Machine-learning estimates, not calculations

Q: What does surrogate r2SCAN+rVV10 give for orthorhombic ScAlN₂(010) [wurtzite (10-10)]/trigonal SrZn₂P₂(0001)?
A: The work of separation (WoS) is 1.67 J/m^2.